Formula & Symmetry & Case & Theory & Remark & Result \\
\hline
TiO2-terminated BaTiO$_3$(001) covered by Sb(0001) & - & - & ML-r2SCAN+rVV10 & this method failed a lab check & work of separation 0.47 J/m2 \\
Bi$_2$F$_{11}$Ga$_3$O$_2$ & P2$_1$/c, no. 14 & (011) face & ML-r2SCAN+rVV10 & - & IP 8.01 eV \\
O$_{11}$Ti$_4$Y$_2$ & C2/c, no. 15 & - & ML-PBE0 & - & ε(0) 27.7 \\
VN on InAlP$_2$(001) & - & - & ML-r²SCAN & - & interface energy E$_{int}$ 0.74 J/m2 \\
SrZr0.5Ti0.5O3/Ba0.5Pb0.5SnO3 on BaSnO3(001) & - & - & an ML model of a dielectric-dependent hybrid+SOC & this method failed a lab check & valence-band offset (first layer minus the second layer) -0.04 eV \\
LaScO3/BaTiO3 on Ba0.5Pb0.5TiO3(001) & - & - & an ML model of a dielectric-dependent hybrid+SOC & this method failed a lab check & valence-band offset (first layer minus the second layer) -0.24 eV \\
C21H15F2NO & P21 & (001) surface & ML-r2SCAN+rVV10 & - & IP 5.37 eV \\
orthorhombic PrScO$_3$(001)/orthorhombic PbZrO$_3$(011) interface & - & - & ML-r2SCAN+rVV10 & this method failed a lab check & work of separation 1.76 J/m2 \\